crystal & symmetry & method & ε_ion \\
\hline
Li4V2O7 & P212121 & ML-r2SCAN and HSE06 & 3.90 \\
Mg2Al2Bi2Te5S3 & Pmc21 & ML-r2SCAN and r2SCAN+rVV10 & 10.4 \\
orthorhombic Pb3O2(SeO3) & Cmc21 & ML-r2SCAN and r2SCAN+rVV10 & 12.4 \\
MoSnGeO6 & P42nm & ML-r2SCAN+U and HSE06 & 12.1 \\
orthorhombic Bi2Se2Te & Pnma & ML-r2SCAN and r2SCAN+rVV10 & 59 \\
orthorhombic Ba3Y6Si2Te12S4 & Pnma & ML-r2SCAN and r2SCAN+rVV10 & 7.9 \\
C12H34Cl6O14Tb2 & P-1 & ML-r2SCAN and r2SCAN+rVV10 & 2.19 \\
orthorhombic Cs2NaLuAs2 & Ibam & ML-r2SCAN and r2SCAN+rVV10 & 5.0 \\
orthorhombic Tl2Zn3S4 & Ibam & ML-r2SCAN and r2SCAN+rVV10 & 23.3 \\
orthorhombic Gd10Al5P3S22 & Pmm2 & ML-r²SCAN & 8.6 \\
orthorhombic La2HfO5 & Pnma & ML-r²SCAN & 15.8 \\
monoclinic Ti2V3O8 & C2/m & ML-r2SCAN+U and HSE06 & 13.7 \\
orthorhombic PtZn(CN)4 & Cmcm & ML-r2SCAN+rVV10 and HSE06 & 0.91 \\
orthorhombic Sn3Mo4O18 & Cmmm & ML-r²SCAN & 8.1 \\
monoclinic MgMo2SeO6 & C2/c & ML-r²SCAN & 5.7 \\
orthorhombic TlFeMo2O8 & Pnma & ML-r2SCAN+U and HSE06 & 9.9 \\